La2VNi4Si4 (space group Immm) by ML-r2SCAN -> abs. cross section per particle volume (small sphere in water, 700–1350 nm) 5.51 μm²/μm³
RuIn12 (space group Im-3) by ML-r2SCAN -> normalized volume derivative of the magnetic moment, (V/M)(dM/dV) 4.60
CaCu4Al8 (space group I4/mmm) by ML-r2SCAN -> Im ε_inter at ħω = 0.75 eV 58
PuNi(BO3)2 (space group R-3) by ML-r2SCAN+U -> basal-plane hole effective mass 4.0 m0
Ca3Ga3SbTi2O14 (space group P321) by ML-r2SCAN -> integrated IR intensity (strongest peak) 2884 km/mol
RbH2PO4 (space group P1) by ML-r2SCAN -> phonon free energy Fph(298 K) 105 meV/atom
Sm4TiSi2O9F6 (space group Cmcm) by ML-r2SCAN shifted to the HSE06 gap -> c-axis refractive index at 589 nm 1.76
Y2ScPt2 (space group P4/mbm) by ML-r2SCAN -> abs. cross section per particle volume (small sphere in water, 400–700 nm) 20.8 μm²/μm³
Ca2Mg(BO3)2 (space group R-3m) by ML-r2SCAN -> zero-point energy 93 meV/atom
ZnTe0.0625S0.9375/ZnSe0.4375S0.5625 interface, coherently strained to (001)-oriented InP by ML-HSE06 with spin–orbit coupling -> predicted band gap of ZnS0.5625Se0.4375 2.03 eV
Y4VAg3Ge2O14 (space group R-3) by ML-r2SCAN -> DOS-weighted average phonon frequency ωav 322 cm⁻¹
Mg3BeB16 (space group Pm) by ML-r2SCAN+rVV10 shifted to the HSE06 gap -> ideal PCE at 0.5 μm absorber thickness (direct transitions only) 12.7 %
TiFe7Au24 (space group I4/mmm) by ML-r2SCAN -> magnitude of the spin polarization at the Fermi level 0.4 %
Ra2InO3Cl (space group P4/nmm) by ML-r2SCAN shifted to the HSE06 gap -> zero-frequency electronic birefringence Δn(0) 0.0123
La2Sr6IrPt (space group Fm-3m) by ML-r2SCAN -> localized surface plasmon resonance quality factor −ε1/ε2 at 633 nm 0.28
MgCO3 (space group R-3c), interstitial Fe by ML-r2SCAN, against HSE06's band edges -> ionisation energy of the defect's deepest level with respect to the closer band edge 3.09 eV